Estimates from a network trained on simulations for known or invented materials:

ML-r²SCAN+rVV10 predicts that Lu(OH)2Br (P21/m) (remark: without LO-TO splitting) has a highest Γ-point phonon frequency of 3775 1/cm. ML-r²SCAN+U predicts that Sr3V2O3Se4 (P63) (remark: without LO-TO splitting) has a highest Γ-point phonon frequency of 885 1/cm. ML-DFT (r2SCAN) gives Y2Cu2O5 (yttrium copper oxide) (Pnma) (remark: without LO-TO splitting) a highest Γ-point phonon frequency of 650 1/cm. ML-DFT (r2SCAN) predicts that AgAl2S4 (P-42m) (remark: without LO-TO splitting) has a highest Γ-point phonon frequency of 460 1/cm. ML-DFT (r2SCAN) predicts that LiBiO3 (lithium bismuth oxide) (R-3) (remark: without LO-TO splitting) has a highest Γ-point phonon frequency of 584 1/cm. ML-DFT (r2SCAN) gives Ca3Y2Ti3O12 (calcium yttrium titanium oxide) (Ia-3d) (remark: without LO-TO splitting) a highest Γ-point phonon frequency of 839 1/cm. ML-r²SCANh gives MgBeO2 (magnesium beryllium oxide) (I4/m) (remark: without LO-TO splitting) a highest Γ-point phonon frequency of 918 1/cm. ML-DFT (r2SCAN) predicts that PtSi15O32 (C2/m) (remark: without LO-TO splitting) has a highest Γ-point phonon frequency of 997 1/cm.